# Properties predicted by machine learning for real and hypothetical materials (not first-principles results)

BaNiF₆(112̄0) with an Ir(111) overlayer; ML-r²SCAN+rVV10; shortest nearest-neighbor distance across the interface 2.04 Å
Ta₆Mn₃Cu₁₀Rh₅ (R3c); ML-DFT-r2SCAN; elastic stiffness constant C13 132 GPa
La₄ZrAl₃ (R3̄m); ML-DFT-r2SCAN; density of electronic states at εF 0.82 per eV per atom
YPtAuP (R-3m); ML-DFT-r2SCAN; DOS at EF with SOC 0.373 per eV per atom
Ca₃Zn₄Ga₂ (C2/m); ML-DFT-r2SCAN; lightness (L*) 85.2
Cs(NH₃)₂NH₂(3 1 0) surface (C222₁), from the bulk band edges; ML-r²SCAN+rVV10; electron affinity 0.58 eV
CrMn2Pt (I4/mmm); ML-DFT-r2SCAN; R at λ = 550 nm 53.0 %
CuPbF6 (R-3); ML-DFT-r2SCAN; n_max − n_min 0.042
Rb₄KNaFe₂F₁₂ (R3̄m); ML-r²SCAN+U; energy width of the spin-wave spectrum 0.35 meV
TiMn₁₀V₅Ga₃Ni₉ (P1); ML-DFT-r2SCAN; calculated density 7.45 g cm⁻³
CaPd6P (P4/mmm); ML-DFT-r2SCAN; first (lowest) plasmon energy 11.6 eV
LaPdSbO₆ (P312); ML-DFT-r2SCAN; energy spacing of the two uppermost valence bands 0.080 eV
MoAu3GaGe4 (C2/m); ML-r²SCAN+rVV10; energy of the lowest non-ferromagnetic order relative to the ferromagnetic state -3 meV per magnetic atom
TlCa₃InSe₄ (Cm); ML-DFT-r2SCAN; magnetization M 0.000 μB per atom
DySnO₂ (R3̄m); ML-DFT-HSE06; calculated density 7.77 g cm⁻³
MnIn₂HfO₆ (Cmce); ML-r²SCAN+U; phonon cut-off frequency ν_max 709 cm⁻¹